Estimates for ideal, clean interfaces

We ran ML-r²SCAN+rVV10 on a TaSi2(10-10) (P6422)/ThRh3(110) (Pm-3m) junction and found that its work per unit area to separate the interface into two free surfaces is 5.26 J m-2.
We ran ML-r²SCAN+rVV10 on an YCu5(10-10) (P6/mmm)/SrCl2(110) (Fm-3m) junction (remark: this method failed a lab check: work of separation) and found that its work per unit area to separate the interface into two free surfaces is 0.86 J m-2.
When a TiTc(111) (Pm-3m)/CaPdF6(01-12) (R-3) junction is calculated with ML-r²SCAN+rVV10 (remark: this method failed a lab check: work of separation), the work per unit area to separate the interface into two free surfaces is 5.77 J m-2.
We ran ML-r²SCAN+rVV10 on a La2O3(110) (Ia-3)/Cu3NbSe4(110) (P-43m) junction and found that its work per unit area to separate the interface into two free surfaces is 1.02 J m-2.
When a PtS2(0001) (P-3m1)/NaRhO2(10-14) (R-3m) junction is calculated with ML-r²SCAN+rVV10, the work per unit area to separate the interface into two free surfaces is 0.93 J m-2.
We ran ML-r²SCAN+rVV10 on I4/mmm MoSi2(110) on P21/m Bi2In4S9(001) (remark: this method failed a lab check: work of separation) and found that its work per unit area to separate the interface into two free surfaces is 1.36 J m-2.
We ran ML-r²SCAN+rVV10 on a Co(0001) coating on TaSi2(10−11) (remark: this method has passed no lab check, and failed one on pairs that react) and found that its reversible work per unit area to separate the interface into two free surfaces is 3.91 J m-2.
When a ZrB12(110) (Fm-3m)/HfSi2(010) (Cmcm) junction is calculated with ML-r²SCAN+rVV10, the work per unit area to separate the interface into two free surfaces is 3.97 J m-2.
We ran ML-r²SCAN+rVV10 on Pm-3m LaMg(100) on F-43m SiC(110) (remark: this method failed a lab check: work of separation) and found that its work per unit area to separate the interface into two free surfaces is 2.81 J m-2.
When I4/mmm TiGa3(112) on R-3c IrF3(10-14) is calculated with ML-r²SCAN+rVV10 (remark: this method failed a lab check: work of separation), the work per unit area to separate the interface into two free surfaces is 3.08 J m-2.
We ran ML-r²SCAN+rVV10 on a Ta2C(0001) (P-3m1)/NbC(100) (Fm-3m) junction and found that its work per unit area to separate the interface into two free surfaces is 4.28 J m-2.
We ran ML-r²SCAN+rVV10 on a GaSb(100) (F-43m)/CaS(100) (Fm-3m) junction and found that its work per unit area to separate the interface into two free surfaces is 0.43 J m-2.
When a Bi4Se3(0001) (R-3m)/Sr(0001) (P63/mmc) junction is calculated with ML-r²SCAN+rVV10, the work per unit area to separate the interface into two free surfaces is 1.95 J m-2.
When a ThIr5(11-21) (P6/mmm)/Pd(110) (Fm-3m) junction is calculated with ML-r²SCAN+rVV10, the work per unit area to separate the interface into two free surfaces is 4.17 J m-2.
We ran ML-r²SCAN+rVV10 on a CrB(111) (Cmcm)/CaUO4(01-12) (R-3m) junction (remark: this method failed a lab check: work of separation) and found that its work per unit area to separate the interface into two free surfaces is 1.58 J m-2.
When a Ru(10-11) (P63/mmc)/NdCd(110) (Pm-3m) junction is calculated with ML-r²SCAN+rVV10, the work per unit area to separate the interface into two free surfaces is 3.7 J m-2.
We ran ML-r²SCAN+rVV10 on a Fe(110) coating on Ta-terminated Ta2N(10−11) (remark: this method has passed no lab check, and failed one on pairs that react) and found that its reversible work per unit area to separate the interface into two free surfaces is 4.91 J m-2.
We ran ML-r²SCAN+rVV10 on a LaOBr(001) (P4/nmm)/SrO(100) (Fm-3m) junction and found that its work per unit area to separate the interface into two free surfaces is 0.28 J m-2.
We ran ML-r²SCAN+rVV10 on a Ti6Ge5(010) (Ibam)/GeSe(001) (Pnma) junction (remark: this method failed a lab check: work of separation) and found that its work per unit area to separate the interface into two free surfaces is 1.39 J m-2.
When a Nb3Au(100) (Pm-3n)/CaWO4(001) (I41/a) junction is calculated with ML-r²SCAN+rVV10 (remark: this method failed a lab check: work of separation), the work per unit area to separate the interface into two free surfaces is 1.78 J m-2.
We ran ML-r²SCAN+rVV10 on P213 CoSi(111) on P63mc GaN(10-10) (remark: this method failed a lab check: work of separation) and found that its work per unit area to separate the interface into two free surfaces is 2.74 J m-2.
We ran ML-r²SCAN+rVV10 on a Ni3S2(10-11) (R32)/HoMg(100) (Pm-3m) junction and found that its work per unit area to separate the interface into two free surfaces is 2.98 J m-2.
We ran ML-r²SCAN+rVV10 on La(111) on La2SiO5(−101) (X1 oxyorthosilicate structure) (remark: this method failed a lab check: a work of adhesion's change between two substrates) and found that its reversible work per unit area to separate the interface into two free surfaces is 1.22 J m-2.
We ran ML-r²SCAN+rVV10 on a TmAu(110) (Pm-3m)/ZrS(001) (P4/nmm) junction and found that its work per unit area to separate the interface into two free surfaces is 1.44 J m-2.
We ran ML-r²SCAN+rVV10 on a Hf(0001) (P63/mmc)/Nb2B3(010) (Cmcm) junction and found that its work per unit area to separate the interface into two free surfaces is 4.24 J m-2.
We ran ML-r²SCAN+rVV10 on a Lu(10-10) (P63/mmc)/ZrTe(10-11) (P-6m2) junction and found that its work per unit area to separate the interface into two free surfaces is 2.48 J m-2.
We ran ML-r²SCAN+rVV10 on a MoO2(100) (P42/mnm)/Bi3Se4(0001) (R-3m) junction and found that its work per unit area to separate the interface into two free surfaces is 0.26 J m-2.
We ran ML-r²SCAN+rVV10 on a Mo3B2(201) (P4/mbm)/AlInAs2(112) (P-4m2) [zincblende (110)] junction (remark: this method failed a lab check: work of separation) and found that its work per unit area to separate the interface into two free surfaces is 2.1 J m-2.
When a Ca(111) coating on VN(001) is calculated with ML-r²SCAN+rVV10 (remark: this method has passed no lab check, and failed one on pairs that react), the reversible work per unit area to separate the interface into two free surfaces is 1.56 J m-2.
We ran ML-r²SCAN+rVV10 on a ZrSi2(001) (Cmcm)/CdO(100) (Fm-3m) junction (remark: this method failed a lab check: work of separation) and found that its work per unit area to separate the interface into two free surfaces is 1.76 J m-2.
We ran ML-r²SCAN+rVV10 on a Ti6Ge5(010) (Ibam)/RuB2(110) (Pmmn) junction and found that its work per unit area to separate the interface into two free surfaces is 3.51 J m-2.
We ran ML-r²SCAN+rVV10 on a Sn(110) (I41/amd)/GaSb(110) (F-43m) junction (remark: this method failed a lab check: work of separation) and found that its work per unit area to separate the interface into two free surfaces is 0.95 J m-2.